Output of a DFT surrogate (not calculations):

With ML-r²SCAN+rVV10, we obtain for In2CHF (P-3m1, trigonal) a crystallographic density Dx of 5.90 g/cm^3.